Estimates, from a fitted model

# ML-estimated forbidden gap [eV]; ML-estimated thermal conductivity κ [W m⁻¹ K⁻¹]; ML-estimated high-frequency dielectric constant; ML-estimated hardness [GPa]
YS6O12 is 4.65 2.1 2.9 2.91
Ti0.8VTe0.2O3 is 0.59 2.8 7.7 9.9
Sr3La3(Cu3O7)2 is 1.63 4.4 6.0 6.2
ZrAg8Se6 is 0.83 0.27 9 0.77
Na2Ca0.2Cd0.8H4S2O10 is 5.77 1.3 2.5 1.85
Al0.9Ga0.1As0.3Sb0.7 is 1.51 10 10 4.41
strontium thioaluminate (SrAl2S4) is 4.96 2.3 4.4 2.57
Mn2BaS4 is 1.53 1.2 6.8 2.29
PbLa2Ta2Se9 is 1.06 0.61 10 2.15
Al0.85La0.15N is 4.41 4.8 4.8 15.6
Bi1.25Sb0.75Te3 is 0.15 1.2 40 0.82
Rb2SeI6 (P2_1/c, monoclinic) is 1.29 0.44 6.1 0.63
Tl0.05TePb0.95 is 0.32 1.6 31 0.387
CdIn0.08Al0.92SbTe is 1.66 2.7 9 2.20
dysprosium indate (DyInO3) is 3.65 9 3.8 8.7
P4mm CoInSe0.03O2.97 is 1.68 6.3 5.4 9.9
Nb2CaAs2O11 is 3.38 2.3 3.8 6.3
MgTi2(AsO5)2 is 3.24 3.2 3.7 7.3
PdNa2Se2 is 1.25 1.5 6.6 1.42
CsSmCdSe0.15Te2.85 is 1.75 0.60 6.3 1.31
Cs2Pt0.8Pd0.2Br6 is 1.60 0.54 3.9 0.87
Ta0.97Nb0.03SbO4 is 3.49 1.7 5.2 5.9
CsY2CuO4 is 3.12 2.0 4.1 5.6
ScAgOS is 2.49 1.8 6.6 2.85
Si3Ir2 is 0.94 23 16 14.7
aluminum monosulfide (AlS) is 2.64 12 5.9 2.46
KSmW2Se8 is 1.37 1.0 7.0 1.71
Al2Te0.03Se2.97 is 3.11 1.7 5.2 3.42
CI2 is 2.55 2.9 5.2 1.13
TlZr3F13 is 6.66 1.2 2.4 3.36
Sb2.4Bi0.6IO4 is 2.27 1.0 6.2 1.95